# Predictions of a model fitted to DFT for real and hypothetical materials (not calculations)

## BaTb2O4 (C2/m)
ML-r2SCAN shifted to the HSE06 gap results
direct absorption onset at α = 10 μm⁻¹: 5.86 eV

## C16H22Br2N2 (P-1)
ML-r2SCAN+rVV10 shifted to the HSE06 gap results
direct absorption onset at α = 10 μm⁻¹: 3.87 eV

## Ca3Mg3Mn2I16 (C2/c)
ML-r2SCAN+U+rVV10 shifted to the HSE06 gap results
direct absorption onset at α = 10 μm⁻¹: 4.67 eV

## RhSeCl (P63mc)
ML-r2SCAN shifted to the HSE06 gap with spin–orbit coupling results
direct absorption onset at α = 10 μm⁻¹: 2.45 eV

## RaUGeO6 (R3)
ML-r2SCAN shifted to the HSE06 gap results
direct absorption onset at α = 10 μm⁻¹: 4.83 eV

## K2AuAsCl6 (Fm-3m)
ML-r2SCAN+rVV10 shifted to the HSE06 gap results
direct absorption onset at α = 10 μm⁻¹: 2.52 eV

## GaCrF5 (Immm)
ML-r2SCAN+U shifted to the HSE06 gap results
direct absorption onset at α = 10 μm⁻¹: 7.91 eV

## Hg2PBr2 (P4212)
ML-r2SCAN+rVV10 shifted to the HSE06 gap results
direct absorption onset at α = 10 μm⁻¹: 3.20 eV

## Sr12AsP3I12 (Pm)
ML-r2SCAN+rVV10 shifted to the HSE06 gap results
direct absorption onset at α = 10 μm⁻¹: 3.19 eV

## CsNa2CaF5 (Immm)
ML-r2SCAN+rVV10 shifted to the HSE06 gap results
direct absorption onset at α = 10 μm⁻¹: 9.25 eV

## V2(TeO3)F2 (Pnma)
ML-r2SCAN+U shifted to the HSE06 gap results
direct absorption onset at α = 10 μm⁻¹: 2.70 eV

## Rb3Ce2LuMgS8 (C2/m)
ML-r2SCAN+rVV10 shifted to the HSE06 gap results
direct absorption onset at α = 10 μm⁻¹: 2.74 eV

## CsK4H5 (C2/m)
ML-r2SCAN+rVV10 shifted to the HSE06 gap results
direct absorption onset at α = 10 μm⁻¹: 4.46 eV

## Na7O(O2)(PO4) (P1)
ML-r2SCAN shifted to the HSE06 gap with spin–orbit coupling results
direct absorption onset at α = 10 μm⁻¹: 5.52 eV

## C10H5BrF6O3S (P-1)
ML-r2SCAN+rVV10 shifted to the HSE06 gap results
direct absorption onset at α = 10 μm⁻¹: 4.77 eV

## Sr3P4O13 (P-1)
ML-r2SCAN shifted to the HSE06 gap results
direct absorption onset at α = 10 μm⁻¹: 8.89 eV